At the ML-r2SCAN meta-GGA level, BaPtGa₄In₂ [R3̄m, #166] shows an imaginary part of the interband dielectric function at 2 eV of 21.5. At the ML-r2SCAN+rVV10 with HSE06 band edges level, a Se antisite on the Zn site (SeZn) in MgZn₃Se₄ [Pmn2₁, #31] (growth conditions giving the lowest defect formation energy) (remark: further charges may be stable) shows a charge-state +2 formation energy (E_F at the VB maximum) of 0.73 eV. According to ML-r2SCAN meta-GGA, La₃O₃Se [R3̄, #148] has a basal-plane hole effective mass of 3.8 m_0. At the ML-r2SCAN+U level, MnHf₂TaO₈ [C2/m, #12] (at T = 300 K) shows a four-phonon percentage of the total scattering rate of heat-carrying phonons of 8.5. At the ML-r2SCAN meta-GGA level, CaAu4Pt2Al [R-3m] shows a reflectance (λ = 550 nm) of 60.1 %. At the ML-r2SCAN+U level, CoV₂O₆ [P2₁/c, #14] shows a lattice vibrational free energy at 1000 K of -178 meV per atom. At the ML-r2SCAN meta-GGA level, Al₈As₇N [F4̄3m, #216] (at T = 300 K) shows a heat-capacity-weighted anharmonic linewidth (% of frequency) of 0.54. At the ML-r2SCAN meta-GGA level, Ca₅ScZn₄ [P4/mmm, #123] shows a bulk modulus (K) of 35 GPa.